rhenium molybdenum palladium oxide ReMoPdO8 in No. 4, rhenium vacancy migration, ion charge: 2, path: the easiest
functional: ML-r2SCAN on a learned potential's paths
migration barrier: 2.69 eV

MoPdPt in Imm2, Mo and Pt on each other's sites, charge: 0
functional: ML-r2SCAN
energy to exchange two nearby atoms: 1.10 eV

ZrBa2Te2S2 in No. 139
functional: ML-r2SCAN+rVV10
remark: without LO-TO splitting
highest zone-center phonon: 334 cm⁻¹

Ag3InBeSrTe5 in No. 2
functional: ML-HSE06
predicted band gap: 1.34 eV

amorphous In49Zn23Sn14Ga14 oxide
functional: ML-r2SCAN+rVV10
remark: a learned potential made the glass
formation energy: -1.77 eV/atom

film of cubic TiN (100) on hexagonal perovskite Ba5Nb4O15 (0001)
functional: ML-r2SCAN+rVV10 with HSE06 band edges
remark: this method failed a lab check
electron barrier: 0.26 eV

amorphous Ge18In47Se20Te15
functional: ML-r2SCAN with HSE06's shift
remark: a learned potential made the glass; this method failed a lab check
predicted Tauc gap: 0.34 eV

La2Sc2Sn2O in I4/mmm, (101) surface
functional: ML-r2SCAN
work function: 2.79 eV

Ca5Ag6Au6S4 in Cmce
functional: ML-r2SCAN
predicted band gap: 0.00 eV

bismuth magnesium fluoride Bi2MgF12 in No. 2
functional: ML-HSE06
predicted band gap: 4.72 eV

Ca7H12I2 in No. 174
functional: ML-HSE06
predicted band gap: 4.55 eV

amorphous Co75Zr10B7Ni8
functional: ML-r2SCAN
remark: a learned potential made the glass
density: 8.41 g/cm³

MgS0.75Te0.25/AlAs heterojunction (substrate: Ge(110))
functional: ML-HSE06 + spin-orbit coupling
remark: this method failed a lab check
hole barrier from the first layer into the second: -0.88 eV

Zr3Au–CdTe (001) interface
functional: ML-r2SCAN
interface energy: 0.05 J/m²

LaY(BF4)6 in R-3
functional: ML-r2SCAN
predicted band gap: 6.54 eV

HfB2 on GaAs(110)
functional: ML-r2SCAN with HSE06 band edges
remark: this method failed a lab check
electron barrier: 0.43 eV